Approximate values from a learned model (not first-principles results).

With ML-r²SCAN+rVV10 with HSE06 band edges, we obtain for AlNbO4(001) [C2/m] with a Zr2Ni(101) [I4/mcm] overlayer (remark: this method failed a lab check) an electron barrier of 0.46 eV.

With ML-r²SCAN+rVV10 with HSE06 band edges, we obtain for YF3(101) [Pnma] with a Zn(0001) [P63/mmc] overlayer (remark: this method failed a lab check) an electron barrier of 3.25 eV.

With ML-r²SCAN+rVV10 with HSE06 band edges, we obtain for P-3m1 Sb2Te(0001) on Pna21 ZnGeN2(100) (remark: this method failed a lab check) an electron barrier of 1.32 eV.

With ML-r²SCAN+rVV10 with HSE06 band edges, we obtain for AlN(10-10) [P63mc] with a TbHg(110) [Pm-3m] overlayer (remark: this method failed a lab check; 4f levels left out) an electron barrier of 2.55 eV.

Calculations on Al2O3(0001) [R-3c] with a HfTe2(0001) [P-3m1] overlayer with ML-r²SCAN+rVV10 with HSE06 band edges (remark: this method failed a lab check) yield an electron barrier of 5.58 eV.

With ML-r²SCAN+rVV10 with HSE06 band edges, we obtain for Cmcm CaTi2O4(001) on Pn-3m Cu2O(111) (remark: this method failed a lab check) an electron barrier of 0.55 eV.

With ML-r²SCAN+rVV10 with HSE06 band edges, we obtain for MoS2(0001) [R3m] with a TaN(10-10) [P-6m2] overlayer (remark: this method failed a lab check) an electron barrier of 1.12 eV.

With ML-r²SCAN+rVV10 with HSE06 band edges, we obtain for KF(100) [Fm-3m] with a WSi2(001) [I4/mmm] overlayer (remark: this method failed a lab check) an electron barrier of 2.95 eV.

With ML-r²SCAN+rVV10 with HSE06 band edges, we obtain for CaMg2As2(0001) [P-3m1] with a Mo3B2(100) [P4/mbm] overlayer (remark: this method failed a lab check) an electron barrier of 0.59 eV.

Calculations on Na2S5(110) [Pnma] with a HfSi(110) [Pnma] overlayer with ML-r²SCAN+rVV10 with HSE06 band edges (remark: this method failed a lab check) yield an electron barrier of 1.59 eV.

With ML-r²SCAN+rVV10 with HSE06 band edges, we obtain for AgScSe2(0001) [P-3m1] with a PtIn2(111) [Fm-3m] overlayer (remark: this method failed a lab check) an electron barrier of 0.75 eV.

With ML-r²SCAN+rVV10 with HSE06 band edges, we obtain for La2Si2O7(001) [P21/c] with a NbPd3(112) [I4/mmm] overlayer (remark: this method failed a lab check) an electron barrier of 3.08 eV.

Calculations on La4Ti3O12(0001) [R-3] with a Ti2AlN(0001) [P63/mmc] overlayer with ML-r²SCAN+rVV10 with HSE06 band edges (remark: this method failed a lab check) yield an electron barrier of 0.31 eV.

With ML-r²SCAN+rVV10 with HSE06 band edges, we obtain for BaZrO3(110) [Pm-3m] with a CoSi(110) [P213] overlayer (remark: this method failed a lab check) an electron barrier of 0.76 eV.

With ML-r²SCAN+rVV10 with HSE06 band edges, we obtain for Mg2GeO4(111) [Fd-3m] with a TaN(10-10) [P-6m2] overlayer (remark: this method failed a lab check) an electron barrier of 1.22 eV.

Calculations on Cmcm TiSi2(010) on Fm-3m PoO2(111) with ML-r²SCAN+rVV10 with HSE06 band edges (remark: this method failed a lab check) yield an electron barrier of -0.28 eV.

Calculations on SrMg2Bi2(0001) [P-3m1] with a NbN(10-10) [P-6m2] overlayer with ML-r²SCAN+rVV10 with HSE06 band edges (remark: this method failed a lab check) yield an electron barrier of 1.15 eV.

Calculations on Ba2ZrO4(001) [I4/mmm] with a Zr5Te4(100) [I4/m] overlayer with ML-r²SCAN+rVV10 with HSE06 band edges (remark: this method failed a lab check) yield an electron barrier of 1.03 eV.

With ML-r²SCAN+rVV10 with HSE06 band edges, we obtain for NiO(100) [Fm-3m] with a HoTe(100) [Fm-3m] overlayer (remark: this method failed a lab check; 4f levels left out) an electron barrier of 2.28 eV.

Calculations on PbI2(0001) [P63mc] [4H polytype] with a NdGa2(0001) [P6/mmm] overlayer with ML-r²SCAN+rVV10 with HSE06 band edges (remark: this method failed a lab check; 4f levels left out) yield an electron barrier of 0.17 eV.

Calculations on CsBr(110) [Pm-3m] with a Sn(101) [I41/amd] overlayer with ML-r²SCAN+rVV10 with HSE06 band edges (remark: this method failed a lab check) yield an electron barrier of 2.83 eV.

With ML-r²SCAN+rVV10 with HSE06 band edges, we obtain for SiO2(10-10) [P3221] with a Co(0001) [P63/mmc] overlayer (remark: this method failed a lab check) an electron barrier of 3.64 eV.

Calculations on Cmcm HfTe5(010) on C2/m ZnV2O6(001) with ML-r²SCAN+rVV10 with HSE06 band edges (remark: this method failed a lab check) yield an electron barrier of 0.99 eV.

With ML-r²SCAN+rVV10 with HSE06 band edges, we obtain for CaPtO3(010) [Cmcm] with a TiSi(110) [Pnma] overlayer (remark: this method failed a lab check) an electron barrier of 0.88 eV.